ML-DFT (r2SCAN) predicts that Ga₄Au₈Na (I4/mmm, no. 139) has a transverse sound velocity of 1.164 km/s.
ML-DFT (r2SCAN) predicts that Ir₂Au₄CuMg (R3̄m, no. 166) has a transverse sound velocity of 1.54 km/s.
ML-DFT (r2SCAN) predicts that AlPtZn (P6₃/mmc, no. 194) has a transverse sound velocity of 1.95 km/s.
ML-r2SCAN+rVV10 predicts that Zn₂Ca₃Sb₄ (C2/m, no. 12) has a transverse sound velocity of 2.12 km/s.